Calculated results with some random noise added

| Crystal | Space group | Case | Functional | Remark | Result |
|---|---|---|---|---|---|
| 2H-MoS2 | P63/mmc | first-neighbour pair formed by a single Se atom replacing S and substitutional N on the S site | approximate HSE06 | N_S–Se_S(-1) has its parts in two layers | fixed-charge binding energy for N_S(-1) + Se_S(0) → N_S–Se_S(-1) -0.12 eV |
| baddeleyite-type HfO2 | - | C at an O site next to Y on the Hf site | approximate HSE06 | C_O–Y_Hf(+5) has rearranged away from the named sites; C_O–Y_Hf(+5) may not be converged; the host may rearrange around C_O(+6); C_O(+6) may not be converged | fixed-charge binding energy for C_O(+6) + Y_Hf(-1) → C_O–Y_Hf(+5) 1.05 eV |